Estimates, from a fitted model

# ML-estimated band gap [electron-volts]; ML-estimated Young's modulus [GPa]
Mg(TeO₃)₂: 3.18, 139
Ba₄Se₃: 1.05, 45.3
NaGaAs₂Se₆: 1.90, 30.4
Rb₂Pd₀.₉₂Pb₀.₀₈Cl₆: 1.90, 18.5
monoclinic Re₀.₀₁Os₀.₉₉O₄ (C2/c): 3.32, 20.5
cubic Cd₅CuO₆ (Fm-3m): 2.07, 111
Y₉AgTe₁₄: 0.94, 61
K₀.₉₆Rb₀.₀₄TaS₂O₈: 4.56, 48.5
NdFe₂.₉₉Sr₀.₀₁B₄O₁₂: 2.59, 156
Ni₀.₈Fe₀.₂O: 3.43, 212
Cs₃I₂F₉: 3.71, 17.6
RbGdZnO₃: 4.45, 97
cubic VAg₃S₄ (P-43m): 1.29, 26.2
Cr₂Ba₀.₀₈Ti₀.₉₂S₄: 0.50, 111
BaCuSO: 1.51, 69
In₀.₉Ga₀.₀₈As₀.₉₂P₀.₁: 0.58, 73